# Output of a DFT surrogate for possibly hypothetical materials

Formula & Functional & Remark & Result \\
\hline
interface of ZnTe with Mg0.9375Cd0.0625S grown on InP(001) & ML-HSE06 + spin-orbit coupling & this method failed a lab check & E_c(Cd0.0625Mg0.9375S) - E_c(ZnTe) -0.36 eV \\
interface of AlSb0.75As0.25 with GaSb grown on InP(001) & ML-HSE06 + spin-orbit coupling & this method failed a lab check & E_c(GaSb) - E_c(AlAs0.25Sb0.75) 0.05 eV \\
interface of Ga0.5Al0.5P with Al0.6875In0.3125P grown on In0.1875Al0.8125P(110) & ML-HSE06 + spin-orbit coupling & this method failed a lab check & E_c(In0.3125Al0.6875P) - E_c(Al0.5Ga0.5P) -0.17 eV \\
In0.3125Ga0.6875As/Al0.25Ga0.75As0.0625Sb0.9375 on In0.3125Ga0.6875As(001) & ML-HSE06 + spin-orbit coupling & this method failed a lab check & E_c(Al0.25Ga0.75As0.0625Sb0.9375) - E_c(In0.3125Ga0.6875As) 0.73 eV \\
interface of Ge0.78125Si0.21875 with Sn0.09375Si0.90625 grown on Si0.75Ge0.25(001) & ML-HSE06 + spin-orbit coupling & this method failed a lab check & E_c(Si0.90625Sn0.09375) - E_c(Si0.21875Ge0.78125) -0.31 eV \\
GaAs0.375Sb0.625/Al0.5Ga0.5As0.5625Sb0.4375 on Ge(001) & ML-HSE06 + spin-orbit coupling & this method failed a lab check & E_c(Al0.5Ga0.5As0.5625Sb0.4375) - E_c(GaAs0.375Sb0.625) 0.08 eV \\
interface of Al0.375In0.625Sb with Hg0.125Zn0.125Mg0.75Te grown on GaSb(110) & ML-HSE06 + spin-orbit coupling & this method failed a lab check & E_c(Hg0.125Zn0.125Mg0.75Te) - E_c(In0.625Al0.375Sb) 0.32 eV \\
interface of GaN with InN grown on GaN(0001) & ML-HSE06 + spin-orbit coupling & this method failed a lab check & E_c(InN) - E_c(GaN) -1.37 eV \\
interface of Ga0.6875In0.3125As with GaP0.1875As0.8125 grown on InP(001) & ML-HSE06 + spin-orbit coupling & this method failed a lab check & E_c(GaAs0.8125P0.1875) - E_c(In0.3125Ga0.6875As) 0.29 eV \\
interface of InSb0.25As0.75 with Al0.4375Ga0.5625As0.0625Sb0.9375 grown on InP(001) & ML-HSE06 + spin-orbit coupling & this method failed a lab check & E_c(Al0.4375Ga0.5625As0.0625Sb0.9375) - E_c(InAs0.75Sb0.25) 1.02 eV \\
In0.5625Ga0.4375As0.5625P0.4375/InAs0.25P0.75 on GaSb(001) & ML-HSE06 + spin-orbit coupling & this method failed a lab check & E_c(InAs0.25P0.75) - E_c(In0.5625Ga0.4375As0.5625P0.4375) 0.08 eV \\
Si/GaP0.5625Sb0.4375 on Al0.0625Ga0.9375As(001) & ML-HSE06 + spin-orbit coupling & this method failed a lab check & E_c(GaP0.5625Sb0.4375) - E_c(Si) 0.88 eV \\
interface of ZnTe0.8125S0.1875 with Al0.625In0.375As grown on In0.3125Al0.6875As0.4375Sb0.5625(001) & ML-HSE06 + spin-orbit coupling & this method failed a lab check & E_c(In0.375Al0.625As) - E_c(ZnS0.1875Te0.8125) -0.42 eV \\
In0.625Ga0.375As0.75Sb0.25/In0.875Al0.125As0.625Sb0.375 on InP(110) & ML-HSE06 + spin-orbit coupling & this method failed a lab check & E_c(In0.875Al0.125As0.625Sb0.375) - E_c(In0.625Ga0.375As0.75Sb0.25) 0.16 eV \\
interface of In0.5625Ga0.4375As0.5P0.5 with In0.3125Ga0.6875As0.4375P0.5625 grown on GaAs(001) & ML-HSE06 + spin-orbit coupling & this method failed a lab check & E_c(In0.3125Ga0.6875As0.4375P0.5625) - E_c(In0.5625Ga0.4375As0.5P0.5) 0.18 eV \\
interface of GaAs with In0.125Al0.8125Ga0.0625As0.8125P0.1875 grown on GaAs(001) & ML-HSE06 + spin-orbit coupling & this method failed a lab check & E_c(In0.125Al0.8125Ga0.0625As0.8125P0.1875) - E_c(GaAs) 0.12 eV \\
interface of InP with Mg0.875Cd0.125Se grown on InAs0.3125P0.6875(110) & ML-HSE06 + spin-orbit coupling & this method failed a lab check & E_c(Cd0.125Mg0.875Se) - E_c(InP) 0.68 eV \\
interface of Ga0.875Al0.125As with Ga0.6875Al0.3125As grown on GaAs(001) & ML-HSE06 + spin-orbit coupling & this method failed a lab check & E_c(Al0.3125Ga0.6875As) - E_c(Al0.125Ga0.875As) 0.16 eV \\
interface of In0.75Al0.125Ga0.125P with Hg0.375Cd0.625S0.0625Se0.9375 grown on Si0.63Ge0.37(110) & ML-HSE06 + spin-orbit coupling & this method failed a lab check & E_c(Hg0.375Cd0.625S0.0625Se0.9375) - E_c(In0.75Al0.125Ga0.125P) -0.95 eV \\
interface of Ge with Al0.6875Ga0.3125As0.6875Sb0.3125 grown on Si0.3125Ge0.6875(001) & ML-HSE06 + spin-orbit coupling & this method failed a lab check & E_c(Al0.6875Ga0.3125As0.6875Sb0.3125) - E_c(Ge) 0.00 eV \\
Al0.75Ga0.25As0.3125Sb0.6875/AlAs0.5625Sb0.4375 on InP(001) & ML-HSE06 + spin-orbit coupling & this method failed a lab check & E_c(AlAs0.5625Sb0.4375) - E_c(Al0.75Ga0.25As0.3125Sb0.6875) -0.15 eV \\
interface of Ga0.8125In0.1875P with Al0.9375In0.0625As grown on In0.1875Ga0.8125P(001) & ML-HSE06 + spin-orbit coupling & this method failed a lab check & E_c(In0.0625Al0.9375As) - E_c(In0.1875Ga0.8125P) -0.39 eV \\
In0.1875Ga0.8125Sb/In0.8125Al0.1875As on InP(001) & ML-HSE06 + spin-orbit coupling & this method failed a lab check & E_c(In0.8125Al0.1875As) - E_c(In0.1875Ga0.8125Sb) -0.65 eV \\
interface of Zn0.8125Cd0.1875S0.875Te0.125 with In0.125Al0.75Ga0.125As0.625P0.375 grown on GaAs(001) & ML-HSE06 + spin-orbit coupling & this method failed a lab check & E_c(In0.125Al0.75Ga0.125As0.625P0.375) - E_c(Zn0.8125Cd0.1875S0.875Te0.125) 0.23 eV \\
interface of Ga0.9375In0.0625As with In0.0625Al0.1875Ga0.75As0.75Sb0.25 grown on GaAs(001) & ML-HSE06 + spin-orbit coupling & this method failed a lab check & E_c(In0.0625Al0.1875Ga0.75As0.75Sb0.25) - E_c(In0.0625Ga0.9375As) 0.24 eV \\
interface of ZnTe0.9375Se0.0625 with Al0.8125In0.1875As grown on InAs(001) & ML-HSE06 + spin-orbit coupling & this method failed a lab check & E_c(In0.1875Al0.8125As) - E_c(ZnSe0.0625Te0.9375) -0.50 eV \\
interface of Ga0.5In0.5As with Ga0.4375Al0.5625As grown on InP(001) & ML-HSE06 + spin-orbit coupling & this method failed a lab check & E_c(Al0.5625Ga0.4375As) - E_c(In0.5Ga0.5As) 0.72 eV \\
GaAs0.375P0.5Sb0.125/AlAs0.125P0.875 on In0.25Al0.75P(001) & ML-HSE06 + spin-orbit coupling & this method failed a lab check & E_c(AlAs0.125P0.875) - E_c(GaAs0.375P0.5Sb0.125) -0.62 eV \\
In0.125Ga0.875As0.1875Sb0.8125/Al0.6875Ga0.3125Sb on GaSb(001) & ML-HSE06 + spin-orbit coupling & this method failed a lab check & E_c(Al0.6875Ga0.3125Sb) - E_c(In0.125Ga0.875As0.1875Sb0.8125) 0.73 eV \\
interface of Cd0.4375Zn0.5625Se with Ge0.875Si0.125 grown on Zn0.625Cd0.375Se(001) & ML-HSE06 + spin-orbit coupling & this method failed a lab check & E_c(Si0.125Ge0.875) - E_c(Zn0.5625Cd0.4375Se) 0.05 eV \\
interface of Ga0.6875In0.3125As with Ga0.375Al0.625Sb grown on In0.3125Ga0.6875As(001) & ML-HSE06 + spin-orbit coupling & this method failed a lab check & E_c(Al0.625Ga0.375Sb) - E_c(In0.3125Ga0.6875As) 0.64 eV \\
In0.625Ga0.375As/In0.6875Ga0.3125As0.75Sb0.25 on InP(001) & ML-HSE06 + spin-orbit coupling & this method failed a lab check & E_c(In0.6875Ga0.3125As0.75Sb0.25) - E_c(In0.625Ga0.375As) 0.06 eV \\